Machine-learning estimates for real and hypothetical materials (not calculations)

amorphous silicon lanthanum aluminum oxynitride (La/(Si+La+Al) = 0.39, Al/(Si+La+Al) = 0.07, N/(N+O) = 0.21) by ML-HSE06 hybrid DFT (remark: a learned potential made the glass) → predicted gap with tail states 4.52 eV
amorphous silicon aluminum barium oxynitride (Al/(Si+Al+Ba) = 0.4, Ba/(Si+Al+Ba) = 0.18, N/(N+O) = 0.19) by ML-r²SCAN+rVV10 (remark: a learned potential made the glass) → density 3.39 g/cm³
InNb<sub>10</sub>Sn<sub>3</sub>Ta<sub>2</sub> (No. 47) by ML-r2SCAN meta-GGA → predicted band gap 0.00 eV
amorphous silicon strontium oxynitride (Sr/(Si+Sr) = 0.06, N/(N+O) = 0.27) by ML-HSE06 hybrid DFT (remark: a learned potential made the glass) → predicted gap with tail states 4.54 eV